Within ML-r2SCAN+rVV10, Pnma PdSi(101) on P21/m HfS3(001) (remark: this method failed a lab check) is found to have an interfacial work of separation of 0.8 J/m².
cubic Si (111)/cubic BeS (100), fit 2 was studied in ML-r2SCAN+rVV10 (remark: this method failed a lab check), where its interfacial work of separation equals 1.4 J/m².